Machine-learning estimates, not calculations

{"formula": "ZrSiO4", "sg": "I41/amd", "case": "Al on Zr's site next to interstitial H", "xc": "estimated HSE06", "binding energy (positive if they attract) (Al_Zr(0) + H_i(+1) → Al_Zr–H_i(+1)) [eV]": 0.44}
{"formula": "zinc-blende GaAs", "case": "Ni interstitial next to a Mo atom occupying a Ga lattice site", "xc": "ML-estimated HSE06", "binding energy (positive if they attract) (Mo_Ga(+2) + Ni_i(0) → Mo_Ga–Ni_i(+2)) [eV]": 0.11}
{"formula": "diamond cubic Si", "sg": "Fd-3m", "case": "interstitial C next to interstitial Si", "xc": "ML-predicted HSE06", "binding energy (positive if they attract) (Fermi level at the valence band's top) [eV]": 2.2}
{"formula": "anatase TiO2", "case": "S atom occupying an O lattice site next to an Al atom occupying a Ti lattice site", "xc": "ML-predicted HSE06", "binding energy (positive if they attract) (between neutral defects) [eV]": 1.54}
{"formula": "β-Si3N4", "sg": "P63/m", "case": "Ti on Si's site next to Zr on Si's site", "xc": "ML-predicted HSE06", "binding energy (positive if they attract) (Ti_Si(-1) + Zr_Si(-2) → Ti_Si–Zr_Si(-3)) [eV]": -0.39}
{"formula": "ZnGaInO4", "sg": "P2/m, monoclinic", "case": "Sr atom occupying a Ga lattice site next to a Si atom occupying a Zn lattice site, long-range-ordered alloy", "xc": "ML-predicted HSE06", "binding energy (positive if they attract) (Si_Zn(+2) + Sr_Ga(-1) → Si_Zn–Sr_Ga(+1)) [eV]": 0.85}
{"formula": "ordered Hf0.5Zr0.5O2", "sg": "Pc, monoclinic", "case": "Mn interstitial next to a P atom occupying a Hf lattice site, long-range-ordered alloy", "xc": "surrogate HSE06", "binding energy (positive if they attract) (P_Hf(+1) + Mn_i(+2) → P_Hf–Mn_i(+3)) [eV]": 1}
{"formula": "monoclinic HfO2", "sg": "P21/c, monoclinic", "case": "N atom occupying an O lattice site next to a Li atom occupying a Hf lattice site", "xc": "surrogate HSE06", "binding energy (positive if they attract) (Li_Hf(-1) + N_O(+3) → Li_Hf–N_O(+2)) [eV]": 4.15}